Rh₄Sb₃SnSr₂ (P-4m2)
functional: ML-DFT-r2SCAN
elastic stiffness constant C66: 25 GPa

intermetallic BeSnMg (Amm2)
functional: ML-DFT-r2SCAN
elastic stiffness constant C66: 33 GPa